Machine-learning estimates, not calculations

Co2AlSi2(01-11) (P-3m1)/SrPd2(111) (Fd-3m)
functional: surrogate r2SCAN+rVV10
ideal work of separation: 2.13 J/m²

LaTe(100) (Fm-3m)/KN3(112) (I4/mcm)
functional: surrogate r2SCAN+rVV10
remark: this method failed a lab check: work of separation
ideal work of separation: 0.64 J/m²

Pm-3m LaZn(100) on I4/mmm NbGa3(112)
functional: surrogate r2SCAN+rVV10
ideal work of separation: 2.51 J/m²

YN(100) (Fm-3m)/K2PdCl4(001) (P4/mmm)
functional: surrogate r2SCAN+rVV10
ideal work of separation: 0.48 J/m²

Pt2Si(100) (I4/mmm)/ZnFe2O4(100) (Fd-3m)
functional: surrogate r2SCAN+rVV10
remark: this method failed a lab check: work of separation
ideal work of separation: 1.9 J/m²

Ni3Se2(10-11) (R32)/Ti2InN(0001) (P63/mmc)
functional: surrogate r2SCAN+rVV10
ideal work of separation: 3.54 J/m²

Mg(0001) (P63/mmc)/Mg2Sn(110) (Fm-3m)
functional: surrogate r2SCAN+rVV10
remark: this method failed a lab check: work of separation
ideal work of separation: 1.02 J/m²

Au(111) (Fm-3m)/ZnGa2O4(111) (Fd-3m)
functional: surrogate r2SCAN+rVV10
remark: this method failed a lab check: work of separation
ideal work of separation: 1.74 J/m²